These calculated values have been blurred a little, so none is exact.

Density functional theory with approximate DFT (r2SCAN) puts the segregation energy per defect for a Σ3(111) Mo bicrystal with O inserted at grain-boundary interstitial site 1 (2× supercell) at about -2.5 eV.
Using approximate r2SCAN (Ansatz, relaxing), we find that the segregation energy per defect for a Σ3(111) grain boundary in Cu with Si at interstitial site 1 is 0.8 eV.
The approximate r2SCAN (VASP, on a learned potential's structure, coarse mesh) data give the segregation energy per defect for a Σ3 (111) twin boundary in iridium with carbon replacing the host atom at the spacious site as -0.87 eV.
For a system consisting of the copper Σ5(210) boundary with an interstitial sulfur impurity at site #1, the approximate r2SCAN (Ansatz, on a learned potential's structure, coarse mesh) segregation energy per defect is about -1.36 eV.
Approximate DFT (r2SCAN) predicts the segregation energy per defect for the Σ5(310) GB of Ir with the loose-site Ir atom replaced by S to be about -2.5 eV.
The approximate DFT (r2SCAN) number for the segregation energy per defect of the second structural variant of the Σ19(331) boundary in copper with carbon segregated to interstitial position 1 is about -0.62 eV.
For Cu Σ11(113) with S_Cu at the tight GB site, we find the approximate r2SCAN (VASP, on a learned potential's structure, cutoff ev: 450, mesh ang: 32) segregation energy per defect to be -0.1 eV.
Applied to the Co Σ11(113) GB with C segregated to interstitial site 1 in a 2× supercell, approximate r2SCAN (Ansatz, mesh ang: 32) gives the segregation energy per defect as about -0.8 eV.
Turning to a Σ9(221) GB in iridium containing a monovacancy at the large-volume site, the approximate r2SCAN (Ansatz, on a learned potential's structure, mesh ang: 24, spin orbit: True) segregation energy per defect amounts to -0.98 eV.
For a Σ3(111) Co bicrystal with N inserted at grain-boundary interstitial site 1 (9× supercell), the segregation energy per defect at the approximate r2SCAN (Ansatz, mesh ang: 32) level of theory is about 0.0 eV.
This section concerns Ru (101̄5) GB with C_i (site 3) + O_Ru (tight site), whose segregation energy per defect in approximate r2SCAN (Ansatz, on a learned potential's structure, mesh ang: 32) is -1.7 eV.
